Surrogate-model predictions

- 4H-silicon carbide (P6$_{3}$mc, hexagonal), vacancy-assisted diffusion of substitutional S on Si sites, 2+ charge state: ML-estimated r2SCAN migration barrier 5.98 eV
- tetragonal zirconium dioxide (P4$_{2}$/nmc, tetragonal), $\mathrm{Cr_{i}}$ diffusion, 1+ charge state: ML-estimated r2SCAN migration barrier 2.12 eV
- bixbyite yttria (Ia$\bar{3}$, cubic), vacancy-assisted diffusion of substitutional Nb on Y sites, 1- charge state: ML-estimated r2SCAN migration barrier 3.35 eV
- HfO2 (Pca21), N migration by the interstitial mechanism, polar orthorhombic, charge -1: surrogate r2SCAN migration barrier 0.89 eV
- hexagonal lanthana (P$\bar{3}$m1, trigonal), interstitial vanadium diffusion, 1+ charge state: surrogate HSE06 migration barrier 1.34 eV
- ordered ferroelectric HZO (Pc, monoclinic), $\mathrm{Te_{i}}$ diffusion, 6+ charge state: ML-r2SCAN migration barrier 2.89 eV
- bixbyite scandia (Ia$\bar{3}$, cubic), vacancy-assisted diffusion of substitutional Fe on Sc sites, 3- charge state: ML-predicted r2SCAN migration barrier 2.38 eV
- α-quartz silicon dioxide (P3$_{2}$21, trigonal), $\mathrm{Fe_{i}}$ diffusion, 3+ charge state: ML-estimated r2SCAN migration barrier 0.21 eV
- zincblende zinc(II) selenide (F$\bar{4}$3m, cubic), vacancy-assisted diffusion of substitutional Si on Zn sites, neutral charge state: ML-estimated r2SCAN migration barrier 1.93 eV
- zincblende gallium(III) arsenide (F$\bar{4}$3m, cubic), $\mathrm{W_{i}}$ diffusion, 3+ charge state: estimated r2SCAN migration barrier 1.63 eV
- corundum aluminum oxide (R$\bar{3}$c, rhombohedral), $\mathrm{Nb_{i}}$ diffusion, 3+ charge state: surrogate HSE06 migration barrier 3.47 eV
- C54 titanium disilicide (Fddd, orthorhombic), vacancy-assisted diffusion of substitutional K on Ti sites: estimated r2SCAN migration barrier 3.33 eV
- ZrSiO4 (I41/amd), Fe migration by the interstitial mechanism, zircon-type, charge +2: ML-estimated r2SCAN migration barrier 0.49 eV
- α-quartz germania (P3$_{1}$21, trigonal), $\mathrm{N_{i}}$ diffusion, neutral charge state: ML-predicted r2SCAN migration barrier 1.32 eV
- Si2N2O (Cmc21), Hf migration by the interstitial mechanism, orthorhombic, charge 0: surrogate HSE06 migration barrier 1.2 eV
- diamond-cubic silicon (Fd$\bar{3}$m, cubic), $\mathrm{W_{i}}$ diffusion, neutral charge state: estimated r2SCAN migration barrier 1.91 eV
- TiO2 (P42/mnm), Pd migration by the interstitial mechanism, rutile, charge +4: ML-predicted r2SCAN migration barrier 1.41 eV